Estimates, from a fitted model

For each compound: ML-estimated Debye temperature θ_D [K]; ML-estimated bulk modulus [gigapascals]
HoGe2Ru2: 290 140
SrTe2Ga9 (P6/mmm): 220 47
Y2CuGe3: 330 90
SrOs2: 210 160
EuCo0.92Ru0.08Sb: 230 60
YAg2Bi2Se2O4: 220 62
Ta3Ge: 260 200
Li0.88Nb3O1.33N2.67: 450 220
BaPtAs: 200 80
O0.8Rh0.2: 300 31
Mn1.7Ir0.3Ge: 350 110
BaPtF6: 230 42
Mo5Si1.47P1.53: 400 250
TaSe1.75Te0.25: 190 49
Te2AuF: 160 45
NdRh3Ce2: 170 90